Q: What does ML-DFT-r2SCAN give for NaSrBiSe3 in P21/m?
A: The static permittivity is 29.0.

Task: estimate the ML-r2SCAN and r2SCAN+rVV10 result for Rb2PdI2Cl4 in I4/mmm.
Answer: static permittivity 21.6

Q: What does ML-DFT-r2SCAN give for BaLaAgS3 in Pnma?
A: The static permittivity is 15.4.

Task: estimate the ML-DFT-r2SCAN result for Li5Mg2AlHgTe7 in Cm.
Answer: static permittivity 9.2

Task: estimate the ML-DFT-r2SCAN result for tetragonal lithium thiogallate in I4̄2d, tetragonal.
Answer: static permittivity 7.5

Q: What does ML-DFT-r2SCAN give for triclinic strontium beryllium gallium oxide Sr₃Be₁₃Ga₂O₁₉ in P1, triclinic?
A: The static permittivity is 10.2.

Task: estimate the ML-DFT-HSE06 result for HgGaO2 in C2/m.
Answer: static permittivity 12.0

Q: What does ML-r2SCAN+U and HSE06 give for trigonal strontium cobalt fluoride SrCo₂F₆ in P3̄1m, trigonal?
A: The static permittivity is 6.29.

Q: What does ML-r2SCAN+U+rVV10 and HSE06 give for RbNiCl3 in P41?
A: The static permittivity is 5.99.

Task: estimate the ML-DFT-r2SCAN result for tetragonal Hf₃Zn₃Ag₆TeS₁₄ in I4̄2m, tetragonal.
Answer: static permittivity 10.8

Task: estimate the ML-DFT-r2SCAN result for monoclinic calcium molybdenum oxide Ca₃MoO₆ in C2/m, monoclinic.
Answer: static permittivity 27.2

Task: estimate the ML-DFT-r2SCAN result for tetragonal ZnGa₂SiO₆ in P4/nmm, tetragonal.
Answer: static permittivity 10.9

Task: estimate the ML-DFT-r2SCAN result for trigonal zinc molybdenum hafnium oxide ZnMoHfO₆ in P3̄1c, trigonal.
Answer: static permittivity 49.4

Q: What does ML-r2SCAN and HSE06 give for YAlF6 in R-3?
A: The static permittivity is 5.65.

Task: estimate the ML-DFT-r2SCAN result for rhombohedral calcium zinc tungsten oxide CaZn₂WO₆ in R3, rhombohedral.
Answer: static permittivity 27.1

Q: What does ML-r2SCANh give for Y2AlIn2N5 in P-1?
A: The static permittivity is 17.7.

Task: estimate the ML-r2SCAN+U, with HSE06's ε∞ result for monoclinic calcium molybdate in C2/m, monoclinic.
Answer: static permittivity 6.46

Q: What does ML-r2SCAN and r2SCAN+rVV10 give for PbPtP2Se6 in P21?
A: The static permittivity is 16.2.

Task: estimate the ML-PBEsol+U result for In3TiO6 in P-1.
Answer: static permittivity 16.9

Q: What does ML-r2SCAN and r2SCAN+rVV10 give for BiSb3At9I3 in P1?
A: The static permittivity is 20.7.

Q: What does ML-DFT-r2SCAN give for triclinic La₃Mg₂Sn₂BiO₁₂ in P1̄, triclinic?
A: The static permittivity is 28.0.

Task: estimate the ML-DFT-r2SCAN result for orthorhombic scandium gallium oxide Sc₃GaO₆ in Cmc2₁, orthorhombic.
Answer: static permittivity 17.8

Q: What does ML-r2SCAN and r2SCAN+rVV10 give for monoclinic MgGeSe₂O in C2/m, monoclinic?
A: The static permittivity is 11.4.

Task: estimate the ML-r2SCAN+U and HSE06 result for monoclinic RbSi₂CrO₆ in C2/c, monoclinic.
Answer: static permittivity 7.2